According to ML-r²SCAN+D3, amorphous As0.26Te0.27Se0.06S0.41 (remark: a learned potential made the glass) has a formation energy of 0.01 eV/atom. At the ML-r²SCAN+rVV10 level, amorphous Ta0.65Y0.26Lu0.09O2.15 (remark: a learned potential made the glass) shows a formation energy of -3.31 eV/atom.